Estimated by a model fitted to DFT

Within ML-predicted r2SCAN+rVV10, the orthorhombic dicesium trisulfide (110)/rhombohedral RbDyS$_2$(0001) interface is found to have a work of separation of 0.47 J/m².
Within ML-predicted r2SCAN+rVV10, the orthorhombic ScAlN$_2$(110) [wurtzite (10-10)]/rhombohedral MgAl$_2$Se$_4$(0001) interface is found to have a work of separation of 0.41 J/m².
the CuAu-type NbIr(101)/hexagonal sodium phosphide (10-10) interface was studied in ML-predicted r2SCAN+rVV10 (remark: this method failed a lab check: work of separation), where its work of separation equals 1.45 J/m².
the trigonal Ni$_2$In$_3$(10-10)/rhombohedral zinc metatitanate (0001) interface was studied in ML-predicted r2SCAN+rVV10 (remark: this method failed a lab check: work of separation), where its work of separation equals 1.44 J/m².
the rhombohedral bismuth selenide (0001)/t-ZrO$_2$(100) interface was studied in ML-predicted r2SCAN+rVV10, where its work of separation equals 0.48 J/m².
Within ML-predicted r2SCAN+rVV10, the tetragonal AlInP$_2$(001) [zincblende (100)]/cubic zinc aluminate (100) interface is found to have a work of separation of 1.88 J/m².
the tetragonal Cu$_2$HgGeS$_4$(001)/mullite-type Bi$_2$Al$_4$O$_9$(001) interface was studied in ML-predicted r2SCAN+rVV10, where its work of separation equals 0.53 J/m².
Within ML-predicted r2SCAN+rVV10, the hexagonal titanium diboride (10-12)/rhombohedral zirconium dichloride (0001) interface (remark: this method failed a lab check: work of separation) is found to have a work of separation of 0.52 J/m².
Within ML-predicted r2SCAN+rVV10, the orthorhombic scandium monosilicide (111)/cubic lanthanum(100) interface is found to have a work of separation of 1.92 J/m².
the hexagonal niobium diselenide (0001)/cubic yttrium dodecaboride (111) interface was studied in ML-predicted r2SCAN+rVV10, where its work of separation equals 1.13 J/m².
the hexagonal tungsten carbide (10-11)/monoclinic Pt$_3$Si(10-1) interface was studied in ML-predicted r2SCAN+rVV10, where its work of separation equals 4.38 J/m².
the CsCl-type TiRe(100)/tetragonal Si$_3$Ge(112) [diamond structure (110)] interface was studied in ML-predicted r2SCAN+rVV10 (remark: this method failed a lab check: work of separation), where its work of separation equals 5.48 J/m².